Estimates for ideal, clean interfaces

tetragonal Nb₄O₅(201) on a hexagonal Li₃As(0001) substrate was studied in ML-estimated r²SCAN+rVV10 (remark: this method failed a lab check: work of separation), where its work of interfacial separation equals 1.01 J m-2.
cubic PtAl(110) on a cubic Ta₃Al₂C(110) substrate was studied in ML-estimated r²SCAN+rVV10, where its work of interfacial separation equals 4.52 J m-2.
Within ML-estimated r²SCAN+rVV10, hexagonal MnTe(0001) on a trigonal MgI₂(0001) substrate is found to have a work of interfacial separation of 0.19 J m-2.
Within ML-estimated r²SCAN+rVV10, hexagonal MoC(101̄0) on a tetragonal Hf₅Te₄(100) substrate is found to have a work of interfacial separation of 1.57 J m-2.
Within ML-estimated r²SCAN+rVV10, K(110) on O-ended PtCoO2(0001) (delafossite structure) (remark: this method has passed no lab check, and failed one on pairs that react) is found to have a work of separation (WoS) of 2.74 J m-2.
trigonal MgBe₂N₂(101̄1) on a rhombohedral InGaZnO₄(112̄0) substrate was studied in ML-estimated r²SCAN+rVV10, where its work of interfacial separation equals 1.58 J m-2.
Within ML-estimated r²SCAN+rVV10, orthorhombic Pd₇Se₄(110) on a cubic ScPt(110) substrate is found to have a work of interfacial separation of 2.62 J m-2.
Within ML-estimated r²SCAN+rVV10, tetragonal CoPt(001) on a cubic Laves phase PrPt₂(110) substrate is found to have a work of interfacial separation of 4.1 J m-2.
Within ML-estimated r²SCAN+rVV10, Fm-3m Al(111) on C2/m SrBi2O4(100) (remark: this method failed a lab check: work of separation) is found to have a work of interfacial separation of 0.53 J m-2.
Within ML-estimated r²SCAN+rVV10, P63/mmc Ho(0001) on Fm-3m HoTe(100) is found to have a work of interfacial separation of 1.47 J m-2.
tetragonal LaCuOSe(100) on a hexagonal PrBr₃(101̄0) substrate was studied in ML-estimated r²SCAN+rVV10, where its work of interfacial separation equals 0.39 J m-2.
Within ML-estimated r²SCAN+rVV10, L12 Ni₃Si(100) on a rock-salt LaBi(100) substrate is found to have a work of interfacial separation of 2.48 J m-2.